Approximate values from a learned model.

Formula; Theory; Remark; Electron barrier height [eV]
Bi2Se3 monolayer on a Tl(0001) electrode; ML-r²SCAN+rVV10 with HSE06 band edges; this method failed a lab check; -0.89